Crystal  Space group  Case  Functional  Remark  Result
amorphous Sr0.45Si0.36Al0.19O1.455  -  -  an ML model of a learned potential  -  density 3.51 g cm⁻³
RaAc3V2SnO12  #1  (10-2) surface plane, from the bulk band edges  ML-r²SCAN  -  E_vac − E_VBM 4.07 eV
Ta3Zn2  #166  -  ML-r2SCAN+rVV10  -  predicted Eg 0.00 eV
LiNdY2  #187  -  ML-r²SCAN  -  bulk elastic modulus 32.6 GPa
beta-cobalt  -  As in dilute solid solution  ML-r²SCAN  -  solution energy relative to the elemental solute 0.03 eV
InGaAs2 (001) contacted by NbPt2  -  -  ML-r²SCAN  -  interface energy 1.07 J/m^2
rhombohedral LaAlO3 (01-12)/tetragonal CuInS2 (101) interface, coincidence cell 3  -  -  ML-r2SCAN+rVV10 with HSE06 band edges  -  valence band offset of LaAlO3 with respect to CuInS2 -1.75 eV
rock-salt NaI (100)/orthorhombic Sr2Ta2O7 (010) interface  -  -  ML-r2SCAN+rVV10 with HSE06 band edges  -  valence band offset of NaI with respect to Sr2Ta2O7 1.71 eV
CuZn2InS4  #121  Tb dopant on a Cu site  ML-HSE  further charges may be stable; 4f levels left out  charge-state transition level (+1/0) referenced to the VBM 1.81 eV
La3SnRe5  #166  (11-29) surface plane  ML-r²SCAN  -  specific surface energy 1.50 J/m^2
Ba2ThSe4  #55  -  ML-HSE  -  predicted Eg 2.80 eV
Pt3Sn (111) contact to MoTe2 monolayer  -  -  ML-r2SCAN+rVV10  -  work per unit area to rigidly separate the interface 1.14 J/m^2
HfPd2Zn4  #139  Pd_Hf + Hf_Pd antisite pair, charge: 0  ML-r²SCAN  -  energy required to interchange two atoms on nearby lattice sites 1.44 eV
film of orthorhombic HfSi (001) on L12 HfIr3 (110)  -  -  ML-r2SCAN+rVV10  this method failed a lab check  work per unit area to separate the interface into two free surfaces 5.16 J/m^2
LiHf2ZrS6  #162  Li_S + S_Li antisite pair, charge: 0  ML-r2SCAN+rVV10  -  energy required to interchange two atoms on nearby lattice sites 3.66 eV
AlSnH6Ru  #129  -  ML-HSE  -  predicted Eg 0.09 eV
Mn4Zn2Ir2PbO12  #2  Zn hopping between interstitial positions, ion charge: 2, path: the easiest  ML-HSE06 on a learned potential's paths  -  migration barrier Em 0.49 eV
β-AlGaO3–β-Al0.75In0.5Ga0.75O3 heterointerface on β-Al1.5In0.25Ga0.25O3(010)  -  -  an ML model of a dielectric-dependent hybrid + spin-orbit coupling  this method failed a lab check  valence band offset of β-AlGaO3 with respect to β-Al0.75In0.5Ga0.75O3 -0.11 eV
SrY4As5  #71  -  ML-r2SCAN+rVV10  -  E_form -1.66 eV/atom
Bi2Te2S  #160  -  ML-r2SCAN+rVV10  -  electron effective mass 0.211 m_0
R-3m RbPrSe2(10-14) on F-43m CdSe(110)  -  -  ML-r2SCAN+rVV10 with HSE06 band edges  4f levels left out  valence band offset of RbPrSe2 with respect to CdSe -0.02 eV
Ni (001) coating on WB (112) (α-MoB structure)  -  -  ML-r2SCAN+rVV10  this method failed a lab check  reversible work per unit area to separate the interface into two free surfaces 4.70 J/m^2
GaN covered by Hf0.6B0.4O1.54N0.17  -  -  ML-r2SCAN with hybrid band edges  a learned potential made the glass; this method failed a lab check  conduction band offset of Hf0.6B0.4O1.54N0.17 with respect to GaN 2.32 eV
cubic RuGe (100)/monoclinic As2Te3 (201) interface  -  -  ML-r2SCAN+rVV10 with HSE06 band edges  -  valence band offset of RuGe with respect to As2Te3 0.12 eV